Estimates for ideal, clean interfaces

Task: estimate the ML-r2SCAN+rVV10 result for the PtS(112)/BaCl₂(001) interface.
Answer: W_sep 0.98 J/m²

Task: estimate the ML-r2SCAN+rVV10 result for the TiGe₂(001)/AlB₂(0001) interface.
Answer: W_sep 2.94 J/m²

Task: estimate the ML-r2SCAN+rVV10 result for P3121 IrGe4(0001) on Pm-3m TmIn3(111).
Answer: W_sep 2.22 J/m²

Q: What does ML-r2SCAN+rVV10 give for the ThNi₂(10-10)/rhombohedral GeTe(11-20) interface (remark: this method failed a lab check: work of separation)?
A: The W_sep is 3.05 J/m².

Q: What does ML-r2SCAN+rVV10 give for the Li(110)/RbI(110) interface (remark: this method failed a lab check: work of separation)?
A: The W_sep is 0.31 J/m².

Task: estimate the ML-r2SCAN+rVV10 result for the WB(001)/Y₂BiO₂(001) interface.
Answer: W_sep 3.03 J/m²

Task: estimate the ML-r2SCAN+rVV10 result for P6/mmm YCo5(10-10) on P42/mnm GeO2(100) (remark: this method failed a lab check: work of separation).
Answer: W_sep 2.18 J/m²

Task: estimate the ML-r2SCAN+rVV10 result for Cmcm ZrGe2(021) on Fd-3m LiZn(111).
Answer: W_sep 1.52 J/m²

Task: estimate the ML-r2SCAN+rVV10 result for Ba(110) on Mg-terminated MgB₂(0001) (remark: this method has passed no lab check, and failed one on pairs that react).
Answer: W_sep 1.07 J/m²

Task: estimate the ML-r2SCAN+rVV10 result for the PdTe(0001)/Ni₂Si(001) interface.
Answer: W_sep 2.95 J/m²

Q: What does ML-r2SCAN+rVV10 give for Im-3m Ta(110) on Pbca ZnSb(001) (remark: this method failed a lab check: work of separation)?
A: The W_sep is 2.39 J/m².

Q: What does ML-r2SCAN+rVV10 give for P63/mmc K3Sb(0001) on Pmc21 InGaN2(100) [wurtzite (11-20)]?
A: The W_sep is 0.72 J/m².

Q: What does ML-r2SCAN+rVV10 give for Al(111) on SnO2-terminated BaSnO₃(001) (remark: this method failed a lab check: a work of adhesion's change between two substrates)?
A: The W_sep is 2.06 J/m².

Q: What does ML-r2SCAN+rVV10 give for the WN(10-10)/Y₅Si₃(10-10) interface?
A: The W_sep is 2.83 J/m².

Q: What does ML-r2SCAN+rVV10 give for the WC(10-11)/LaCuO₃(01-12) interface?
A: The W_sep is 5.68 J/m².

Q: What does ML-r2SCAN+rVV10 give for the YbPd(111)/LaZn(111) interface?
A: The W_sep is 2.99 J/m².

Task: estimate the ML-r2SCAN+rVV10 result for the NbRu(110)/Hf₂Si(101) interface.
Answer: W_sep 4.66 J/m²

Q: What does ML-r2SCAN+rVV10 give for Pm-3m KMgF3(100) on I4/mmm K2UO4(001)?
A: The W_sep is 0.46 J/m².

Q: What does ML-r2SCAN+rVV10 give for the LaCuO₃(10-14)/Ti₂GaC(0001) interface?
A: The W_sep is 7.6 J/m².

Q: What does ML-r2SCAN+rVV10 give for I4/mmm Hf3Te2(001) on I4/mmm NbPd3(001)?
A: The W_sep is 1.48 J/m².

Task: estimate the ML-r2SCAN+rVV10 result for Y(0001) on Ta2C(01−12) (anti-CdI2 structure) (remark: this method has passed no lab check, and failed one on pairs that react).
Answer: W_sep 3.31 J/m²

Q: What does ML-r2SCAN+rVV10 give for the PtSe₂(0001)/Ag₂SiS₃(10-1) interface (remark: this method failed a lab check: work of separation)?
A: The W_sep is 0.27 J/m².

Task: estimate the ML-r2SCAN+rVV10 result for Pnnm RuP2(010) on Fm-3m YN(100).
Answer: W_sep 1.05 J/m²

Q: What does ML-r2SCAN+rVV10 give for Ni(111) on Sr-terminated SrZrO₃(010) (remark: this method failed a lab check: a work of adhesion's change between two substrates)?
A: The W_sep is 1.3 J/m².

Task: estimate the ML-r2SCAN+rVV10 result for Pt(001) on Ta3N5(011) (pseudobrookite structure) (remark: this method failed its lab check).
Answer: W_sep 2.33 J/m²

Q: What does ML-r2SCAN+rVV10 give for the LuPd(110)/YB₂(10-11) interface?
A: The W_sep is 2.8 J/m².

Task: estimate the ML-r2SCAN+rVV10 result for Pb(111) on ZrN(001) (remark: this method has passed no lab check, and failed one on pairs that react).
Answer: W_sep 1.22 J/m²

Task: estimate the ML-r2SCAN+rVV10 result for the Zr₅Si₃(0001)/Pd₃Te₂(021) interface.
Answer: W_sep 3.82 J/m²

Task: estimate the ML-r2SCAN+rVV10 result for the TiC(100)/TaN(10-11) (P-6m2) interface.
Answer: W_sep 3.6 J/m²

Q: What does ML-r2SCAN+rVV10 give for the Au(110)/Bi(0001) interface?
A: The W_sep is 1.22 J/m².

Q: What does ML-r2SCAN+rVV10 give for the LaMg₃(111)/TaB₂(10-12) interface?
A: The W_sep is 2.85 J/m².

Task: estimate the ML-r2SCAN+rVV10 result for the YPd₃(100)/SrCaGe(001) interface (remark: this method failed a lab check: work of separation).
Answer: W_sep 2.33 J/m²